ML estimates (not first-principles results)

With ML-r²SCAN+rVV10, we obtain for Na3PaS4 (Cmmm) an isotopically pure average lattice thermal conductivity at 300 K (r2SCAN, BTE) of 2.75 W/(m K).
Calculations on Mn2Fe3Al4 (P1) with ML-DFT-r2SCAN yield a compression modulus of 116 GPa.